Surrogate-model predictions

## R-3m Sr3V2O8(0001) on R-3 La4Ti3O12(01-12)
ML-estimated r2SCAN+rVV10 results
W_sep: 1.73 J/m²

## silver iodide (111)A covered by zirconium dodecaboride (111)
ML-estimated r2SCAN+rVV10 results
remark: this method failed a lab check: work of separation
W_sep: 0.95 J/m²

## copper zinc silicon sulfide (010) covered by tantalum hemicarbide (011̄1)
ML-estimated r2SCAN+rVV10 results
remark: this method failed a lab check: work of separation
W_sep: 1.57 J/m²

## P21/m TiS3(001) on R-3m CuAlO2(01-12)
ML-estimated r2SCAN+rVV10 results
W_sep: 0.4 J/m²

## barium hexafluorosilicate (112̄0) covered by CaMg₂Bi₂(0001)
ML-estimated r2SCAN+rVV10 results
W_sep: 0.51 J/m²

## terbium arsenide (100) covered by ruthenium(101̄1)
ML-estimated r2SCAN+rVV10 results
W_sep: 2.99 J/m²

## zirconium trisulfide (001) covered by ditungsten carbide (010)
ML-estimated r2SCAN+rVV10 results
remark: this method failed a lab check: work of separation
W_sep: 2.13 J/m²

## copper dialuminide (101) covered by iron platinum (101)
ML-estimated r2SCAN+rVV10 results
W_sep: 3.53 J/m²

## MgCu₂(110) covered by calcium(111)
ML-estimated r2SCAN+rVV10 results
W_sep: 2.17 J/m²

## Fd-3m MgAl2O4(100) on Fm-3m Ba2MgWO6(100)
ML-estimated r2SCAN+rVV10 results
W_sep: 2.09 J/m²

## CuRhO₂(011̄2) covered by thallium antimony telluride (011̄2)
ML-estimated r2SCAN+rVV10 results
W_sep: 0.95 J/m²

## V(110) on Li2CO3(001) (zabuyelite structure)
ML-estimated r2SCAN+rVV10 results
remark: this method failed a lab check: a work of adhesion's change between two substrates
W_sep: 1.18 J/m²

## lithium iodide (100) covered by vanadium aluminum carbide (0001)
ML-estimated r2SCAN+rVV10 results
remark: this method failed a lab check: work of separation
W_sep: 0.96 J/m²

## Pnma Nb2C(201) on Fm-3m TiN(100)
ML-estimated r2SCAN+rVV10 results
W_sep: 3.34 J/m²

## RbLaO₂(101̄4) covered by lanthanum chromite (001)
ML-estimated r2SCAN+rVV10 results
W_sep: 0.93 J/m²

## P6/mmm YGa2(11-20) on I4/mmm Pt2Si(112)
ML-estimated r2SCAN+rVV10 results
W_sep: 2.76 J/m²

## SrPd₅(0001) covered by SrHg(111)
ML-estimated r2SCAN+rVV10 results
W_sep: 3.49 J/m²

## Ce(001) on C-ended WC(0001) (tungsten carbide structure)
ML-estimated r2SCAN+rVV10 results
remark: this method has passed no lab check, and failed one on pairs that react
W_sep: 6.13 J/m²

## iridium oxide (110) covered by palladium diantimonide (100)
ML-estimated r2SCAN+rVV10 results
W_sep: 2.1 J/m²

## Sr₃SiO(010) covered by molybdenum disilicide (001)
ML-estimated r2SCAN+rVV10 results
remark: this method failed a lab check: work of separation
W_sep: 1.81 J/m²

## krypton difluoride (112) covered by hafnium disilicide (001)
ML-estimated r2SCAN+rVV10 results
remark: this method failed a lab check: work of separation
W_sep: 3.72 J/m²

## yttrium tantalate (001) covered by tantalum triselenide (001)
ML-estimated r2SCAN+rVV10 results
remark: this method failed a lab check: work of separation
W_sep: 0.34 J/m²

## I4/mcm Zr2Si(101) on Pm-3m HfRu(100)
ML-estimated r2SCAN+rVV10 results
W_sep: 4.91 J/m²

## lanthanum oxytelluride (101) covered by triiron silicide (111)
ML-estimated r2SCAN+rVV10 results
remark: this method failed a lab check: work of separation
W_sep: 1.63 J/m²